Surrogate-model predictions

Formula, Functional, Remark, Work of separation [J/m²]
Pt2Si(101) [I4/mmm] covered by LaPb3(111) [Pm-3m], ML-r2SCAN+rVV10, -, 2.2
Rb2PtS2(011) [Immm] covered by SrF2(111) [Fm-3m], ML-r2SCAN+rVV10, -, 0.3
PdSb2(111) [Pa-3] covered by PrPt2(111) [Fd-3m], ML-r2SCAN+rVV10, -, 2.8
YF3(010) [Pnma] covered by Ti3InN(100) [Pm-3m], ML-r2SCAN+rVV10, this method failed a lab check: work of separation, 0.6
La(001) on Al2O3(01−12) (corundum structure), ML-r2SCAN+rVV10, this method failed a lab check: a work of adhesion's change between two substrates, 1.5
P63/mmc LiO(0001) on P2/c InTaO4(010), ML-r2SCAN+rVV10, -, 1
MgF2(100) [P42/mnm] covered by MoP(10-10) [P-6m2], ML-r2SCAN+rVV10, this method failed a lab check: work of separation, 0.3
Cd(10-11) [P63/mmc] covered by CaAg(010) [Cmcm], ML-r2SCAN+rVV10, -, 1.5
GaP(110) [F-43m] covered by SrBi2Ta2O9(100) [Cmc21], ML-r2SCAN+rVV10, -, 0.9
PrBr3(10-11) [P63/m] covered by P(010) [Cmce], ML-r2SCAN+rVV10, -, 0.2
Y2BiO2(101) [I4/mmm] covered by NbN(100) [Fm-3m], ML-r2SCAN+rVV10, -, 1.2
Mo2N(001) [I41/amd] covered by LaGa2(10-12) [P6/mmm], ML-r2SCAN+rVV10, -, 2.6
Ba3In2O6(001) [I4/mmm] covered by LaAsTe(101) [Pnma], ML-r2SCAN+rVV10, -, 0.9
RuSb2(110) [Pnnm] covered by NbSe2(0001) [P63/mmc], ML-r2SCAN+rVV10, this method failed a lab check: work of separation, 0.5
Pm-3m Pd3Sn(111) on Pnna BiTaO4(010), ML-r2SCAN+rVV10, this method failed a lab check: work of separation, 0.8
TbTe(100) [Fm-3m] covered by TiRu(111) [Pm-3m], ML-r2SCAN+rVV10, -, 2.3
P-3m1 CaMg2N2(0001) on P63/mmc GaS(0001), ML-r2SCAN+rVV10, -, 0.6
P-3m1 Co2AlSi2(0001) on P42/mnm MnF2(110), ML-r2SCAN+rVV10, this method failed a lab check: work of separation, 0.8
Pd3S(111) [Cmcm] covered by Ta2Ni(101) [I4/mcm], ML-r2SCAN+rVV10, -, 4.7
AlInN2(100) [Pmc21] [wurtzite (11-20)] covered by Zr3Te(100) [I-4], ML-r2SCAN+rVV10, this method failed a lab check: work of separation, 3.2
ZnO(10-10) [P63mc] covered by V3Si(100) [Pm-3n], ML-r2SCAN+rVV10, this method failed a lab check: work of separation, 2.4
Im-3m Ta(110) on I41md NbP(001), ML-r2SCAN+rVV10, -, 4.9
SrAgP(10-10) [P63/mmc] covered by AgCuS(100) [Cmcm], ML-r2SCAN+rVV10, -, 0.9
P21/m V2O5(001) on Fm-3m Li2Se(111), ML-r2SCAN+rVV10, -, 0.6